In2AlAs3 (space group Cc, #9) by ML-r2SCAN with spin–orbit coupling → conduction spin splitting coefficient α 0.0964 eV Å
ZnNiH24C24N16O2 (space group P2_1/m, #11) by ML-r2SCAN with spin–orbit coupling → conduction spin splitting coefficient α 0.0000 eV Å
Cs3AsV2O8 (space group P-3m1, #164) by ML-r2SCAN with spin–orbit coupling → conduction spin splitting coefficient α 0.0000 eV Å
NaBiO3 (space group Pccn) by ML-r2SCAN with spin–orbit coupling → conduction spin splitting coefficient α 0.0000 eV Å
C12B14N2S6 (space group C2/m, #12) by ML-r2SCAN with spin–orbit coupling → conduction spin splitting coefficient α 0.0000 eV Å
RbRaYCl6 (space group P-31c, #163) by ML-r2SCAN with spin–orbit coupling → conduction spin splitting coefficient α 0.0000 eV Å
K2LiTbBr6 (space group R3, #146) by ML-r2SCAN with spin–orbit coupling → conduction spin splitting coefficient α 0.0961 eV Å
Na3Ni2SbO6 (space group C2/m, #12) by ML-r2SCAN with spin–orbit coupling → conduction spin splitting coefficient α 0.0000 eV Å
ThMgSbN (space group Fddd, #70) by ML-r2SCAN with spin–orbit coupling → conduction spin splitting coefficient α 0.0000 eV Å
Bi2ZnPdO6 (space group R3, #146) by ML-r2SCAN with spin–orbit coupling → conduction spin splitting coefficient α 0.2121 eV Å
C7H14NLiO9P2 (space group P-1, #2) by ML-r2SCAN with spin–orbit coupling → conduction spin splitting coefficient α 0.0000 eV Å
InRhS3 (space group P-1, #2) by ML-r2SCAN with spin–orbit coupling → conduction spin splitting coefficient α 0.0000 eV Å
Cr2MgTiO6 (space group P4mm) by ML-r2SCAN with spin–orbit coupling → conduction spin splitting coefficient α 0.0557 eV Å
BaGe(PS4)2 (space group C2/m, #12) by ML-r2SCAN with spin–orbit coupling → conduction spin splitting coefficient α 0.0000 eV Å
C7H20BrO2PSi2 (space group P-1, #2) by ML-r2SCAN with spin–orbit coupling → conduction spin splitting coefficient α 0.0000 eV Å
Pd2SO3 (space group P-1, #2) by ML-r2SCAN with spin–orbit coupling → conduction spin splitting coefficient α 0.0000 eV Å
calcium fluorotitanate (CaTiF6) (space group Fm-3m, #225) by ML-r2SCAN with spin–orbit coupling → conduction spin splitting coefficient α 0.0000 eV Å
AlIn3AgB7H28 (space group P-1, #2) by ML-r2SCAN with spin–orbit coupling → conduction spin splitting coefficient α 0.0000 eV Å
MgSc2TiN4 (space group P2/m, #10) by ML-r2SCAN with spin–orbit coupling → conduction spin splitting coefficient α 0.0000 eV Å
ordered Si0.5Ge1.5F (space group P4/n, #85) by ML-r2SCAN with spin–orbit coupling → conduction spin splitting coefficient α 0.0000 eV Å
tricalcium diphosphide (Ca3P2) (space group P-3m1, #164) by ML-r2SCAN with spin–orbit coupling → conduction spin splitting coefficient α 0.0000 eV Å
MgLaAgTe2S (space group C2) by ML-r2SCAN with spin–orbit coupling → conduction spin splitting coefficient α 0.1154 eV Å
Na2Ca5Si4S8 (space group P-3m1, #164) by ML-r2SCAN with spin–orbit coupling → conduction spin splitting coefficient α 0.0000 eV Å
KSbO(OH)4 (space group P4/m, #83) by ML-r2SCAN with spin–orbit coupling → conduction spin splitting coefficient α 0.0000 eV Å